# Neural-network predictions (not simulated directly)

Calculations on ML BiOCl in contact with Ti3C2Cl2 with ML-r2SCAN+rVV10 with HSE06 band edges (remark: this method failed a lab check) yield an electron barrier of 0.0 eV.
With ML-r2SCAN+rVV10 with HSE06 band edges, we obtain for ML WS2 in contact with Cu3Au(111) (remark: this method failed a lab check) an electron barrier of 0.6 eV.
Calculations on monolayer PtTe2 on ZrSiSe with ML-r2SCAN+rVV10 with HSE06 band edges (remark: this method failed a lab check) yield an electron barrier of 0.9 eV.
Calculations on ML GeSe in contact with Rh(111) with ML-r2SCAN+rVV10 with HSE06 band edges (remark: this method failed a lab check) yield an electron barrier of 0.8 eV.
Calculations on ML BiOBr in contact with Pt(110) with ML-r2SCAN+rVV10 with HSE06 band edges (remark: this method failed a lab check) yield an electron barrier of -0.2 eV.
Calculations on ML BiOI in contact with VN(100) with ML-r2SCAN+rVV10 with HSE06 band edges (remark: this method failed a lab check) yield an electron barrier of -0.5 eV.
With ML-r2SCAN+rVV10 with HSE06 band edges, we obtain for ML ZrNCl in contact with NiSi2(110) (remark: this method failed a lab check) an electron barrier of 0.3 eV.
Calculations on ML GeSe in contact with NiSi2(110) with ML-r2SCAN+rVV10 with HSE06 band edges (remark: this method failed a lab check) yield an electron barrier of 1.1 eV.
Calculations on monolayer TiS3 on Ti3C2Cl2 with ML-r2SCAN+rVV10 with HSE06 band edges (remark: this method failed a lab check) yield an electron barrier of 0.3 eV.
Calculations on ML PtSe2 in contact with 1T-TaSe2 with ML-r2SCAN+rVV10 with HSE06 band edges (remark: this method failed a lab check) yield an electron barrier of 0.9 eV.
Calculations on monolayer h-BN on ZrSiTe with ML-r2SCAN+rVV10 with HSE06 band edges (remark: this method failed a lab check) yield an electron barrier of 3.7 eV.
With ML-r2SCAN+rVV10 with HSE06 band edges, we obtain for ML SnSe2 in contact with NbS2 (remark: this method failed a lab check) an electron barrier of 1.0 eV.
Calculations on ML Bi2Te3 in contact with Au(111) with ML-r2SCAN+rVV10 with HSE06 band edges (remark: this method failed a lab check) yield an electron barrier of -0.6 eV.
Calculations on ML MoTe2 in contact with Al(100) with ML-r2SCAN+rVV10 with HSE06 band edges (remark: this method failed a lab check) yield an electron barrier of 0.6 eV.
Calculations on ML HfS2 in contact with Ru(11-20) with ML-r2SCAN+rVV10 with HSE06 band edges (remark: this method failed a lab check) yield an electron barrier of 0.6 eV.
Calculations on monolayer ZrSe3 on Ru(0001) with ML-r2SCAN+rVV10 with HSE06 band edges (remark: this method failed a lab check) yield an electron barrier of 0.2 eV.